Wherever a method is named below, the value is a machine-learned estimate of what it would give, not a calculation or measurement. Some random noise has been added.

Q: What is the surrogate HSE06 pair binding energy (neutral pair from neutral constituents, positive means attraction) for vanadium on a lattice site paired with S on a lattice site in diamond cubic Si (Fd-3m)? A: 1.8 eV.
We report the surrogate r²SCAN+rVV10 work of separation for the Ag(001)/TiC(001) interface after the addition of fluorine at an areal density of 13.4 nm^-2 (remark: this method has passed no lab check, and failed one on pairs that react) as 2.0 J/m^2.
Here the interstitial trapping energy for the Cr_i defect trapped by a complex of one vacancy and one Mg on adjoining lattice sites in diamond-cubic Ge (Fd-3m) (remark: all defects neutral) is given by surrogate HSE06 as about 2.4 eV.
Using surrogate HSE06, we find that the E_bind for neutral pair from neutral constituents (isolated defects minus complex) for a Hf-site vacancy complexed with Hf-site Sn (V(Hf)–Sn(Hf)) in monoclinic HfO2 is about -0.3 eV.
The surrogate HSE06 functional places the binding energy of the complex (> 0 is attractive) for neutral pair from neutral constituents for the platinum–vacancy pair (V_{Ge}–Pt_{Ge}) in germanium at about 1.50 eV.
For reference, the surrogate HSE06 neutral complex binding energy for monolayer MoSe2 with one antimony atom in place of a host Se atom sitting right next to one antimony atom in place of a host Se atom is 0.6 eV.
Modelling a single As3V defect in diamond cubic silicon (Fd$\bar{3}$m) after capturing interstitial scandium with surrogate HSE06, one finds that the trap binding energy (last interstitial only, all species neutral, positive if trapped) is 3.00 eV.
The table lists the surrogate HSE06 complex binding energy (neutral defects, energy cost of separating the pair) for the complex formed by an antimony dopant on an oxygen site and a silicon dopant on a zinc site in wurtzite OZn (P6_3mc, No. 186) as 1.05 eV.
For phosphorus on the Ge sublattice at an interface site in the Pt/Ge(111) stack (remark: an idealized interface), the interfacial segregation energy expected from surrogate r2SCAN is -1.2 eV.
Question: For In on Ge's site next to S on Si's site in zinc-blende SiGe (F-43m, an ordered alloy), what is the binding energy (positive if they attract) (between neutral defects) in surrogate HSE06? Answer: 2.3 eV.
In this work, the binding energy of the complex (positive if bound) for neutral defects for a defect pair of vanadium in an interstitial position and In incorporated on the Si sublattice in zincblende SiGe (F4̄3m, #216, an ordered alloy) at the surrogate HSE06 level is 1.32 eV.
The pairing energy (energy cost of separating the pair) for neutral defects obtained with surrogate HSE06 for a Ba–Sc defect pair (Ba_Hf–Sc_Hf) in ferroelectric orthorhombic HfO2 is about -0.55 eV.
Next is interstitial vanadium placed at the a-Al0.7Ca0.3O1.35-on-SiGe3(001) interface (remark: an idealized interface; a learned potential made the glass), where surrogate r2SCAN puts the interface segregation energy (referenced to the dopant inside the semiconductor, negative if the best interface site attracts it) at -3.3 eV.
Using surrogate r2SCAN, we find that the best-site segregation energy (interface minus semiconductor interior) for the tungsten interstitial at the LaSn3/Si(100) interface (remark: an idealized interface) is about -1.9 eV.
Checked the surrogate HSE06 binding energy of the added interstitial for interstitial lithium bound to a vacancy decorated with three Be on adjacent substitutional sites in diamond-cubic Ge (remark: all defects neutral) and got 1.6 eV.
The entry for Cd on Al's site next to Na on La's site in rhombohedral LaAlO3 (R-3c) records the surrogate HSE06 binding energy (positive if they attract) (between neutral defects) as 0.3 eV.
